Estimates for ideal, clean interfaces

Calculations on TaB<sub>2</sub>(0001)/PdSi(101) with ML-predicted r2SCAN+rVV10 yield an ideal work of separation (W<sub>sep</sub>) of 4 J/m². With ML-predicted r2SCAN+rVV10, we obtain for Ac<sub>2</sub>O<sub>3</sub>(01-11)/TmOI(001) an ideal work of separation (W<sub>sep</sub>) of 0.8 J/m².